{"compound": "AgGa2Mg4Pd", "space_group": "R-3m", "method": "ML-r2SCAN", "volume-normalised absorption cross-section of a small spherical particle in water over 700–1350 nm [μm²/μm³]": 3.42}
{"compound": "ordered Ca0.5Sr0.5B6", "space_group": "P4/mmm", "method": "ML-r2SCAN", "volume-normalised absorption cross-section of a small spherical particle in water over 700–1350 nm [μm²/μm³]": 0.505}
{"compound": "AgCaGaLa", "space_group": "Amm2", "method": "ML-r2SCAN", "volume-normalised absorption cross-section of a small spherical particle in water over 700–1350 nm [μm²/μm³]": 6.30}
{"compound": "Au5Sr2Zn4", "space_group": "Fmmm", "method": "ML-r2SCAN", "volume-normalised absorption cross-section of a small spherical particle in water over 700–1350 nm [μm²/μm³]": 4.09}
{"compound": "Cu8In3Sc", "space_group": "P3m1", "method": "ML-r2SCAN", "volume-normalised absorption cross-section of a small spherical particle in water over 700–1350 nm [μm²/μm³]": 2.55}
{"compound": "AlAg4Si4", "space_group": "P-62c", "method": "ML-r2SCAN", "volume-normalised absorption cross-section of a small spherical particle in water over 700–1350 nm [μm²/μm³]": 3.36}
{"compound": "CHfNpS", "space_group": "P63mc", "method": "ML-r2SCAN", "volume-normalised absorption cross-section of a small spherical particle in water over 700–1350 nm [μm²/μm³]": 7.13}
{"compound": "InRh6Te2", "space_group": "P-62m", "method": "ML-r2SCAN", "volume-normalised absorption cross-section of a small spherical particle in water over 700–1350 nm [μm²/μm³]": 3.66}
{"compound": "MgRe2Rh9", "space_group": "R32", "method": "ML-r2SCAN", "volume-normalised absorption cross-section of a small spherical particle in water over 700–1350 nm [μm²/μm³]": 2.40}
{"compound": "AgMnSn2Se4", "space_group": "P2/m", "method": "ML-r2SCAN", "volume-normalised absorption cross-section of a small spherical particle in water over 700–1350 nm [μm²/μm³]": 5.63}
{"compound": "CoGeTi", "space_group": "P4/nmm", "method": "ML-r2SCAN", "volume-normalised absorption cross-section of a small spherical particle in water over 700–1350 nm [μm²/μm³]": 4.60}
{"compound": "Al12Pt6Sr", "space_group": "R-3m", "method": "ML-r2SCAN", "volume-normalised absorption cross-section of a small spherical particle in water over 700–1350 nm [μm²/μm³]": 3.63}
{"compound": "Al3HfSc2", "space_group": "Cmmm", "method": "ML-r2SCAN", "volume-normalised absorption cross-section of a small spherical particle in water over 700–1350 nm [μm²/μm³]": 4.18}
{"compound": "Ba2AgAu4Cu3", "space_group": "P-4m2", "method": "ML-r2SCAN", "volume-normalised absorption cross-section of a small spherical particle in water over 700–1350 nm [μm²/μm³]": 6.24}
{"compound": "HfP2Ag", "space_group": "P4/mmm", "method": "ML-r2SCAN", "volume-normalised absorption cross-section of a small spherical particle in water over 700–1350 nm [μm²/μm³]": 5.87}
{"compound": "MnCuSn", "space_group": "R-3m", "method": "ML-r2SCAN", "volume-normalised absorption cross-section of a small spherical particle in water over 700–1350 nm [μm²/μm³]": 5.03}
{"compound": "SrTa2Ni5Os2", "space_group": "P-62m", "method": "ML-r2SCAN", "volume-normalised absorption cross-section of a small spherical particle in water over 700–1350 nm [μm²/μm³]": 3.98}
{"compound": "Li3TbTm2Se3", "space_group": "P-3m1", "method": "ML-r2SCAN", "volume-normalised absorption cross-section of a small spherical particle in water over 700–1350 nm [μm²/μm³]": 9.2}
{"compound": "BaFe3Ti2", "space_group": "R-3m", "method": "ML-r2SCAN", "volume-normalised absorption cross-section of a small spherical particle in water over 700–1350 nm [μm²/μm³]": 5.33}
{"compound": "Al4MgRh", "space_group": "I41/amd", "method": "ML-r2SCAN", "volume-normalised absorption cross-section of a small spherical particle in water over 700–1350 nm [μm²/μm³]": 2.99}
{"compound": "N4Ru4Sm", "space_group": "I41/acd", "method": "ML-r2SCAN", "volume-normalised absorption cross-section of a small spherical particle in water over 700–1350 nm [μm²/μm³]": 4.06}
{"compound": "Y2NiGa", "space_group": "Amm2", "method": "ML-r2SCAN", "volume-normalised absorption cross-section of a small spherical particle in water over 700–1350 nm [μm²/μm³]": 5.62}
{"compound": "Co2NiZr8", "space_group": "C2/m", "method": "ML-r2SCAN", "volume-normalised absorption cross-section of a small spherical particle in water over 700–1350 nm [μm²/μm³]": 4.15}
{"compound": "CaLaSb2", "space_group": "R-3m", "method": "ML-r2SCAN", "volume-normalised absorption cross-section of a small spherical particle in water over 700–1350 nm [μm²/μm³]": 13.0}
{"compound": "YPdZn2", "space_group": "Cmcm", "method": "ML-r2SCAN", "volume-normalised absorption cross-section of a small spherical particle in water over 700–1350 nm [μm²/μm³]": 5.08}
{"compound": "SrZnSi3", "space_group": "I4mm", "method": "ML-r2SCAN", "volume-normalised absorption cross-section of a small spherical particle in water over 700–1350 nm [μm²/μm³]": 5.04}
{"compound": "Ti5Zn9Cu20Ge6", "space_group": "I-43m", "method": "ML-r2SCAN", "volume-normalised absorption cross-section of a small spherical particle in water over 700–1350 nm [μm²/μm³]": 3.81}
{"compound": "Co5CrTiZr2", "space_group": "Pm", "method": "ML-r2SCAN", "volume-normalised absorption cross-section of a small spherical particle in water over 700–1350 nm [μm²/μm³]": 3.61}
{"compound": "N3Sn4Y10", "space_group": "I4/mmm", "method": "ML-r2SCAN", "volume-normalised absorption cross-section of a small spherical particle in water over 700–1350 nm [μm²/μm³]": 8.58}
{"compound": "Mn5Ti3", "space_group": "Cmmm", "method": "ML-r2SCAN", "volume-normalised absorption cross-section of a small spherical particle in water over 700–1350 nm [μm²/μm³]": 5.06}
{"compound": "Cr2GaGe10Sc4Sr", "space_group": "C2/m", "method": "ML-r2SCAN", "volume-normalised absorption cross-section of a small spherical particle in water over 700–1350 nm [μm²/μm³]": 4.22}
{"compound": "CdNNb2", "space_group": "Amm2", "method": "ML-r2SCAN", "volume-normalised absorption cross-section of a small spherical particle in water over 700–1350 nm [μm²/μm³]": 4.38}